Estimates, from a fitted model

# ML-estimated thermal conductivity [W/(m K)]; ML-estimated volume per atom [Å³ per atom]
Cs3VSe4 | 0.61 39
InSnTe₃ | 0.56 33
Y₀.₇₄₃Fe₃.₅₇Sb₁₂Rh₀.₄₃ | 1.4 22
Pmmn GaOF | 13 10.8
gallium monoxide | 20 14.7
LiGa₂AgS₄ | 1.9 21
CoHS | 6.0 11.7
GaGeTe₃ | 1.0 30
CsInTe₁.₉₈S₀.₀₂ | 0.61 42
F4̄3m ErNaSb | 5.4 27
Sr₃Au₆O₁₁F₂ | 2.9 14.1
Na6Mg3Ge6Pt2Se22 | 0.77 26
WOBr4 | 1.0 27
Fd3̄m PdS₄Ir₂ | 8 17.0
C2/m Bi₁.₈Sb₀.₂Dy₂Lu₂Si₆O₂₁ | 2.2 13.1
HfTi₃Se₈ | 2.6 22
Ca1.004Mg0.982La0.0007Fe0.0103Mn0.003C2O6 | 5.6 10.6
Tl₃SbSe₃ | 0.32 30
K₃Dy₃Si₂O₁₀ | 1.8 14.4
Yb₂Er₂Tm₂Si₆O₂₁ | 4.1 12.6
Br₇Fe₃K | 0.9 28
BaSnS₃ | 1.0 25
ZnPdAs4 | 6.3 19.8
Tl₃PS₃ | 0.45 26
Be(InTe₂)₂ | 2.1 31
magnesium hexafluoroantimonate (P1̄) | 2.3 13.6
P4̄2₁m SnSe₃ | 1.4 26
BaNd2GeSe6 | 0.65 27
Lu₇Nb₂O₂ | 2.3 21
Al3InSb4 | 9 30
H₀.₅V₀.₉₈P₀.₀₂O₂ | 3.5 9.6
Ia3̄d Nd₃Co₅O₁₂ | 6.0 11.4